Approximate values: calculated results with some random noise added.

The entry for substitutional B on the Ga site at the InAs/GaSb(001) interface (incorporated dose: 1.33x10^14 at/cm2) records the approximate r2SCAN change in the band offsets of InAs relative to GaSb as 0.0 eV.
[approximate HSE06] The change in the band offsets of In$_{0.5}$Ga$_{0.5}$As relative to InP for the Sb-for-As or Sb-for-P substitution at the heterointerface of In$_{0.5}$Ga$_{0.5}$As on (001)-oriented InP (incorporated dose: 1.43x10^14 at/cm2) is 0.0 eV.
The approximate HSE06 prediction for the change in the band offsets of In$_{0.5}$Ga$_{0.5}$P relative to GaAs of the Al-for-Ga or Al-for-In substitution at the heterointerface of In$_{0.5}$Ga$_{0.5}$P on (001)-oriented GaAs (incorporated dose: 1.56x10^14 at/cm2) is about 0.0 eV.
System: the Al$_{0.25}$Ga$_{0.75}$As/GaAs(001) heterojunction with an interfacial Cl interstitial (incorporated dose: 1.56x10^14 at/cm2); functional: approximate r2SCAN; change in the band offsets of Al$_{0.25}$Ga$_{0.75}$As relative to GaAs: 0.0 eV.
According to approximate HSE06, the change in the band offsets of InAs relative to GaSb for the InAs/GaSb(001) heterojunction with an interfacial Cl interstitial (incorporated dose: 1.33x10^14 at/cm2) equals 0.2 eV.
Within approximate HSE06, the change in the band offsets of AlAs relative to GaAs for substitutional N on the As site at the AlAs/GaAs(001) interface (incorporated dose: 1.56x10^14 at/cm2) comes to about 0.0 eV.
Our approximate r2SCAN estimate of the change in the band offsets of Si relative to Si$_{0.75}$Ge$_{0.25}$ for Sn substituting for Ge or Si at the Si/Si$_{0.75}$Ge$_{0.25}$(001) interface (incorporated dose: 1.66x10^14 at/cm2) (remark: the alloy is an ordered stand-in) is 0.00 eV.
For the band line-up shift (Si$_{0.5}$Ge$_{0.5}$ minus Si) of the Si$_{0.5}$Ge$_{0.5}$/Si(001) heterostructure with an interfacial Ge or Si atom replaced by Sn (incorporated dose: 1.69x10^14 at/cm2) (remark: the alloy is an ordered stand-in), approximate HSE06 yields about 0.01 eV.
Using approximate r2SCAN, we find that the band line-up shift (Si$_{0.75}$Ge$_{0.25}$ minus Si) for the Si$_{0.75}$Ge$_{0.25}$/Si(110) heterostructure with an interfacial Ge or Si atom replaced by Pb (incorporated dose: 0.6x10^14 at/cm2) (remark: the alloy is an ordered stand-in) is about 0.00 eV.
We consider Sn replacing Ge or Si at the interface between Ge and the Si(111) substrate (incorporated dose: 1.95x10^14 at/cm2), for which the approximate HSE06 impurity-induced band-offset change (Ge minus Si) is 0.0 eV.
The table lists the approximate HSE06 change in the band offsets of Si relative to Si$_{0.75}$Ge$_{0.25}$ for N in place of Ge or Si at the interface of Si on Si0.75Ge0.25(001) (1.66×10¹⁴ per cm²) (remark: another sort of site lies lower; the alloy is an ordered stand-in; a nearly equal site gives another shift) as about -0.06 eV.
Q: What is the approximate HSE06 change in the band offsets of AlAs relative to GaAs for substitutional Bi on the As site at the AlAs/GaAs(001) interface (incorporated dose: 1.56x10^14 at/cm2)? A: -0.01 eV.
Our approximate r2SCAN estimate of the change in the band offsets of AlAs relative to GaAs for substitutional N on the As site at the AlAs/GaAs(001) interface (incorporated dose: 1.56x10^14 at/cm2) is 0.01 eV.
Within approximate r2SCAN, the band line-up shift (Si$_{0.75}$Ge$_{0.25}$ minus Si) for Pb in place of Ge or Si at the interface of Si0.75Ge0.25 on Si(001) (1.69×10¹⁴ per cm²) (remark: the alloy is an ordered stand-in) comes to -0.03 eV.
Our approximate r2SCAN estimate of the change in the band offsets of In$_{0.25}$Ga$_{0.75}$As relative to GaAs for substitutional Sb on the As site at the In$_{0.25}$Ga$_{0.75}$As/GaAs(001) interface (incorporated dose: 1.56x10^14 at/cm2) is -0.02 eV.
